Properties predicted by machine learning for real and hypothetical materials (not calculations).

Q: What does ML-r2SCAN+rVV10 give for SrGe2Sb2 (P63/mmc)?
A: The elastic shear modulus is 27.1 GPa.

Q: What does ML-r²SCAN give for magnesium germanide (Mg2Ge) (I4/mcm)?
A: The elastic shear modulus is 35.2 GPa.

Q: What does ML-r2SCAN+rVV10 give for BaRuAl4 (Pmma)?
A: The elastic shear modulus is 35.5 GPa.

Task: estimate the ML-r²SCAN result for Zn5Al7 (P321).
Answer: elastic shear modulus 34.5 GPa

Task: estimate the ML-r²SCAN result for the Hf-Tl-Be compound Hf2TlBe (P63/mmc).
Answer: elastic shear modulus 61 GPa

Q: What does ML-r2SCAN+rVV10 give for Bi3O4 (Fm-3m)?
A: The elastic shear modulus is 16.1 GPa.

Task: estimate the ML-r²SCAN result for Ni4Sr2GeP3 (P4mm).
Answer: elastic shear modulus 49 GPa

Task: estimate the ML-r2SCAN+rVV10 result for titanium cadmium boride (Ti2Cd2B3) (R-3m).
Answer: elastic shear modulus 90 GPa